- GdAgTe2 in P-421m, (110) surface, from the bulk band edges: ML-HSE06 valence band maximum below the vacuum level 5.3 eV
- layered perovskite Rb2NiF4(116), from the bulk band edges: ML-r2SCAN valence band maximum below the vacuum level 5.7 eV
- Zn2P2O6(001) in C2/m, from the bulk band edges: ML-r²SCAN+rVV10 valence band maximum below the vacuum level 7.1 eV
- Ca2MnF6 in I4/mmm, (105) surface, from the bulk band edges: ML-HSE06 valence band maximum below the vacuum level 7.0 eV